Estimates for ideal, clean interfaces

| crystal | theory | work of separation [J/m2] |
|---|---|---|
| P4₂/mnm Bi₂MgO₆(110) with a P4mm BaTiO₃(110) overlayer | surrogate r2SCAN+rVV10 | 1.7 |